Estimates from a network trained on simulations:

ScCuBC (space group P4/nmm) | ML-r²SCAN | lowest Drude plasma frequency: 3.50 eV
CrScAu2O4 (space group P-3m1, #164) | ML-r²SCAN+U | electron density-of-states effective mass: 1.37 m_e
In3Rh3Y2 (space group Pmmm, #47) | ML-r²SCAN | lowest Drude plasma frequency: 3.59 eV
KVO9Se2 (space group P212121, #19) | ML-r²SCAN shifted to the HSE06 gap | refractive index n (λ = 589 nm): 1.91
Pt7Sn2P2 (space group Cmmm) | ML-r²SCAN | R(450 nm): 52.5 %
Rh6AlZr2Ca6 (space group R3m, #160) | ML-r²SCAN | max. phonon frequency: 311 cm⁻¹
CdSiO3 (space group P21/c), interstitial O, in the growth that favours it most | ML-r²SCAN with HSE06 band edges (remark: further charges may be stable) | defect formation energy of the -1 charge state for EF at the valence band edge: 5.55 eV
Cu5Ge2Bi2Pt5 (space group P3m1, #156) | ML-r²SCAN | R(550 nm): 58.1 %